ML estimates for real and hypothetical materials (not first-principles results):

Crystal	Theory	Remark	ΦBn [eV]
Nb5Sb4/CdZnTe2 (110) interface	ML-r2SCAN with HSE06 band edges	this method failed a lab check	0.78
ZrMo2/3C-SiC (001) interface	ML-r2SCAN with HSE06 band edges	this method failed a lab check	0.42
Mg on β-Ga2O3(-201)	ML-r2SCAN with HSE06 band edges	this method failed a lab check	-0.37
PtGe on AlN(0001)	ML-r2SCAN with HSE06 band edges	this method failed a lab check	3.02
ZrOs/ZnTe (110) interface	ML-r2SCAN with HSE06 band edges	this method failed a lab check	0.84
Nb3Ge/GaAs (001) interface	ML-r2SCAN with HSE06 band edges	this method failed a lab check	0.63
IrGa/AlP (110) interface	ML-r2SCAN with HSE06 band edges	this method failed a lab check	0.80
LaCu2/InP (110) interface	ML-r2SCAN with HSE06 band edges	this method failed a lab check	0.17
Os/β-Ga2O3 (001) interface	ML-r2SCAN with HSE06 band edges	this method failed a lab check	1.08
NbAu2/AlN (0001) interface	ML-r2SCAN with HSE06 band edges	this method failed a lab check	2.49
Hf2Si/AlN (10-10) interface	ML-r2SCAN with HSE06 band edges	this method failed a lab check	2.42
Ni2Ga3 on β-Ga2O3(-201)	ML-r2SCAN with HSE06 band edges	this method failed a lab check	0.54
Mg2Er on 4H-SiC(000-1)	ML-r2SCAN with HSE06 band edges	this method failed a lab check; 4f levels left out	1.56
YSe on GaN(000-1)	ML-r2SCAN with HSE06 band edges	this method failed a lab check	0.27
TaCo2Ga/Si (001) interface	ML-r2SCAN with HSE06 band edges	this method failed a lab check	0.46
Hf5Sn3 on β-Ga2O3(001)	ML-r2SCAN with HSE06 band edges	this method failed a lab check	-0.06